Estimated by a model fitted to DFT

We ran ML-HSE06 hybrid DFT on the Ga–Sn complex (Ga_Si–Sn_C) in 4H-SiC in P6₃mc, #186 (remark: shallow levels aren't counted) and found that its transition level below conduction band (+1/0) is 2.22 eV.
We ran ML-predicted HSE06 hybrid DFT on the In–Li complex (In_Al–Liᵢ) in AlN (remark: shallow levels aren't counted) and found that its transition level below conduction band (+1/-1) is 0.44 eV.
When the Ca–Cr complex (Ca_W–Crᵢ) in 2H-WSe₂ is calculated with estimated HSE06 hybrid DFT (remark: shallow levels aren't counted), the transition level below conduction band (+1/0) is 1.37 eV.
We ran ML-HSE06 hybrid DFT on the As–Se complex (As_C–Se_C) in cubic diamond (C) (remark: shallow levels aren't counted) and found that its transition level below conduction band (+1/0) is 1.77 eV.
When In on Si's site next to a vacancy of N in Si2N2O in Cmc21 is calculated with surrogate HSE06 hybrid DFT (remark: shallow levels aren't counted), the transition level below conduction band (+2/0) is 5.67 eV.
When the Sc–Si complex (Sc_Ti–Si_Sr) in tetragonal SrTiO₃ in I4/mcm, #140 is calculated with ML-estimated HSE06 hybrid DFT (remark: shallow levels aren't counted), the transition level below conduction band (+1/-1) is 0.32 eV.
We ran ML-HSE06 hybrid DFT on the Ta–Cu complex (Ta_Zr–Cuᵢ) in baddeleyite (ZrO₂) (remark: shallow levels aren't counted) and found that its transition level below conduction band (0/-1) is 0.45 eV.
When N on O's site next to S on O's site in hexagonal La2O3 in P-3m1 is calculated with estimated HSE06 hybrid DFT (remark: shallow levels aren't counted), the transition level below conduction band (+7/+5) is 4.11 eV.
When Re on Si's site next to interstitial Si in diamond cubic Si in Fd-3m is calculated with ML-HSE06 hybrid DFT (remark: shallow levels aren't counted), the transition level below conduction band (0/-1) is 0.06 eV.
We ran ML-HSE06 hybrid DFT on the Sr–Cr complex (Sr_Hf–Crᵢ) in monoclinic HfZrO₄ in Pc, #7 (ordered alloy) (remark: shallow levels aren't counted) and found that its transition level below conduction band (-1/-2) is 1.48 eV.
We ran ML-predicted HSE06 hybrid DFT on the B–O complex (B_Si–O_Ge) in zincblende SiGe in F-43m, #216 (ordered alloy) (remark: shallow levels aren't counted) and found that its transition level below conduction band (0/-1) is 0.26 eV.
When Cd on Si's site next to interstitial Be in β-Si3N4 in P63/m is calculated with surrogate HSE06 hybrid DFT (remark: shallow levels aren't counted), the transition level below conduction band (0/-2) is 1.04 eV.
When the C–Y complex (C_O–Y_O) in C-type Y₂O₃ is calculated with surrogate HSE06 hybrid DFT (remark: shallow levels aren't counted), the transition level below conduction band (+7/+5) is 4.24 eV.
We ran estimated HSE06 hybrid DFT on Al on Sc's site next to Nb on Sc's site in cubic Sc2O3 in Ia-3 (remark: shallow levels aren't counted) and found that its transition level below conduction band (0/-1) is 0.32 eV.
When F on O's site next to P on Hf's site in monoclinic HfO2 in P21/c is calculated with estimated HSE06 hybrid DFT (remark: shallow levels aren't counted), the transition level below conduction band (+2/0) is 1.82 eV.
When Zr on B's site next to a vacancy of B in BN in F-43m is calculated with ML-predicted HSE06 hybrid DFT (remark: shallow levels aren't counted), the transition level below conduction band (-1/-2) is 2.6 eV.